Machine-learning estimates, not calculations

1. HfO2 (Pca21), nearest-neighbor pair of a V_Hf vacancy and substitutional Li on the Hf sublattice: surrogate HSE06 binding energy with the Fermi level at the conduction band's bottom -1.31 eV